Neural-network predictions for possibly hypothetical materials

Compound  Functional  Remark  Ideal work of separation [J m⁻²]
trigonal Se(10-10) on an orthorhombic Mo2C(010) substrate, coincidence cell 2  ML-r2SCAN+rVV10  this method failed a lab check  3.2
monoclinic Ga4GeO8(20-1) on a trigonal BaMg2P2(0001) substrate  ML-r2SCAN+rVV10  this method failed a lab check  0.7
rhombohedral Ti5Al2C3(0001) on a cubic CsPbF3(110) substrate  ML-r2SCAN+rVV10  this method failed a lab check  2.3
rhombohedral Sb(0001) on a monoclinic Al2O3(100) substrate  ML-r2SCAN+rVV10  this method failed a lab check  0.3
I-42d AgAlS2(110) on P4/mmm NbRu(101)  ML-r2SCAN+rVV10  this method failed a lab check  2.3
Im-3m K(100) on P42/mnm SnO2(110)  ML-r2SCAN+rVV10  this method failed a lab check  1.5
rock-salt KF(100) on a β-BeO2H2(001) substrate  ML-r2SCAN+rVV10  this method failed a lab check  0.5
monoclinic SrAl4O7(001) on a tetragonal AlGaAs2(112) [zincblende (110)] substrate  ML-r2SCAN+rVV10  this method failed a lab check  1.4
Fm-3m Rh(111) on R-3m Al4C3(0001), fit 2  ML-r2SCAN+rVV10  this method failed a lab check  2.2
Heusler Co2FeSi(111) on an orthorhombic TlI(010) substrate  ML-r2SCAN+rVV10  this method failed a lab check  1.1
bcc Cs(100) on a fcc Au(100) substrate  ML-r2SCAN+rVV10  this method failed a lab check  1.3
fcc Ag(110) on a perovskite SrBiO3(010) substrate  ML-r2SCAN+rVV10  this method failed a lab check  1.3
cubic NiAl(110) on a chalcopyrite-type CuPN2(100) substrate, coincidence cell 2  ML-r2SCAN+rVV10  this method failed a lab check  2.4
fcc Pd(100) on a tetragonal Sr3Ti2O7(001) substrate  ML-r2SCAN+rVV10  this method failed a lab check  1.2
P-3m1 La2O3(0001) on P21212 As2SO6(001)  ML-r2SCAN+rVV10  this method failed a lab check  0.6
monoclinic HfTe3(001) on a tetragonal Mn3Ga(112) substrate  ML-r2SCAN+rVV10  this method failed a lab check  1.2
tetragonal YSi2(103) on a tetragonal Ba2CaWO6(112) substrate  ML-r2SCAN+rVV10  this method failed a lab check  1.3
bcc Li(100) on a cubic CaSe(100) substrate  ML-r2SCAN+rVV10  this method failed a lab check  0.5
cubic YNiBi(110) on a cubic LaAlO3(110) substrate, coincidence cell 2  ML-r2SCAN+rVV10  this method failed a lab check  1.4
Pm-3m TmTl(110) on Fm-3m PbSe(100), fit 2  ML-r2SCAN+rVV10  this method failed a lab check  1.3
cubic AlP(100) on a ThIr3(100) [Pm-3m] substrate, coincidence cell 2  ML-r2SCAN+rVV10  this method failed a lab check  4.7
trigonal MgBr2(0001) on a monoclinic MgWO4(010) substrate  ML-r2SCAN+rVV10  this method failed a lab check  0.3
orthorhombic RuB2(001) on a cubic Si(100) substrate, coincidence cell 4  ML-r2SCAN+rVV10  this method failed a lab check  3.2
P42/mnm IrO2(101) on R-3m LiCoO2(10-14), fit 2  ML-r2SCAN+rVV10  this method failed a lab check  2.3
rock-salt NdTe(100) on an orthorhombic MgGeN2(010) substrate  ML-r2SCAN+rVV10  this method failed a lab check  1.4
delafossite PtCoO2(01-12) on a tetragonal Co2B(101) substrate  ML-r2SCAN+rVV10  this method failed a lab check  2.9
half-Heusler LiZnP(110) on an orthorhombic GeSe(100) substrate  ML-r2SCAN+rVV10  this method failed a lab check  0.5
cubic Rb2O(111) on a tetragonal Ba2SnO4(001) substrate  ML-r2SCAN+rVV10  this method failed a lab check  0.4
I4/m Ba2CaWO6(112) on Pnma LaScO3(100)  ML-r2SCAN+rVV10  this method failed a lab check  2.4
cubic HfPdSn(110) on a hexagonal MoSe2(0001) substrate, coincidence cell 2  ML-r2SCAN+rVV10  this method failed a lab check  0.9
hexagonal Ru(10-10) on a cubic CaO(100) substrate  ML-r2SCAN+rVV10  this method failed a lab check  1.3
α-MoGe2(001) on a rhombohedral B6P(01-12) substrate  ML-r2SCAN+rVV10  this method failed a lab check  3.1